Estimated by a model fitted to DFT

## hexagonal PdTe(10-11)/orthorhombic ScSi(010) interface
estimated r2SCAN+rVV10 results
work of separation per unit area: 2.49 J/m2

## β′-TaRu(110)/tetragonal BaNb$_{4}$O$_{6}$(001) interface
estimated r2SCAN+rVV10 results
work of separation per unit area: 2.39 J/m2

## P21/c Ca3WO6(010) on Fm-3m Li2S(110)
estimated r2SCAN+rVV10 results
work of separation per unit area: 1.25 J/m2

## P-3m1 Ta2C(0001) on P-3m1 Co2AlSi2(11-20)
estimated r2SCAN+rVV10 results
work of separation per unit area: 4.63 J/m2

## Immm LiC(101) on P63mc AlN(10-10)
estimated r2SCAN+rVV10 results
work of separation per unit area: 1.58 J/m2

## orthorhombic FeAl$_{3}$Si$_{2}$(100)/orthorhombic Mg$_{2}$SiO$_{4}$(100) interface
estimated r2SCAN+rVV10 results
remark: this method failed a lab check: work of separation
work of separation per unit area: 1.25 J/m2

## rock-salt HgPo(110)/cubic Cu$_{3}$Au(100) interface
estimated r2SCAN+rVV10 results
work of separation per unit area: 2.13 J/m2

## I4/mmm ZrH2(101) on Fm-3m Ca(111)
estimated r2SCAN+rVV10 results
work of separation per unit area: 1.35 J/m2

## trigonal CaMg$_{2}$As$_{2}$(10-11)/rhombohedral Sr$_{2}$NI(10-14) interface
estimated r2SCAN+rVV10 results
work of separation per unit area: 0.83 J/m2

## kagome CoSn(10-10)/rhombohedral RbTmO$_{2}$(10-11) interface
estimated r2SCAN+rVV10 results
remark: this method failed a lab check: work of separation
work of separation per unit area: 0.83 J/m2

## fcc Pd(100)/tetragonal Rb$_{2}$CaH$_{4}$(001) interface
estimated r2SCAN+rVV10 results
remark: this method failed a lab check: work of separation
work of separation per unit area: 1.28 J/m2

## CoAl(110)/Nb$_{2}$O$_{5}$(110) stack
estimated r2SCAN+rVV10 results
remark: this method failed a lab check: a work of adhesion's change between two substrates
interface separation energy: 1.24 J/m2

## rhombohedral B(10-11)/hexagonal AgCoO$_{2}$(0001) interface
estimated r2SCAN+rVV10 results
work of separation per unit area: 2.24 J/m2

## rhombohedral MgPdF$_{6}$(01-12)/α-CdP$_{2}$(010) interface
estimated r2SCAN+rVV10 results
work of separation per unit area: 1.53 J/m2

## CsCl-type ThTe(110)/hcp Lu(10-10) interface
estimated r2SCAN+rVV10 results
work of separation per unit area: 1.95 J/m2

## cubic Mg$_{2}$Sn(110)/cubic AlP(110) interface
estimated r2SCAN+rVV10 results
work of separation per unit area: 0.77 J/m2

## fcc Cu(110)/tetragonal Ba$_{3}$SiO$_{5}$(112) interface
estimated r2SCAN+rVV10 results
remark: this method failed a lab check: work of separation
work of separation per unit area: 0.57 J/m2

## orthorhombic LaAsTe(001)/hexagonal SrAs(10-10) interface
estimated r2SCAN+rVV10 results
work of separation per unit area: 1.58 J/m2

## monoclinic NbAs$_{2}$(001)/orthorhombic Zr$_{2}$Se(100) interface
estimated r2SCAN+rVV10 results
work of separation per unit area: 2.04 J/m2

## P63/mmc Ru(0001) on Pm-3m RuAl(100)
estimated r2SCAN+rVV10 results
work of separation per unit area: 5.24 J/m2

## hexagonal C(0001)/β-TeO$_{3}$(11-20) interface
estimated r2SCAN+rVV10 results
remark: this method failed a lab check: work of separation
work of separation per unit area: 0.52 J/m2

## hexagonal FeSn(10-10)/cubic LaB$_{6}$(111) interface
estimated r2SCAN+rVV10 results
work of separation per unit area: 1.59 J/m2

## film of orthorhombic Ag2BaSnSe4(010) on orthorhombic Sr2PdO3(001)
estimated r2SCAN+rVV10 results
work of separation per unit area: 0.35 J/m2

## trigonal HfTe$_{2}$(0001)/orthorhombic Ir$_{2}$Si(001) interface
estimated r2SCAN+rVV10 results
work of separation per unit area: 1.01 J/m2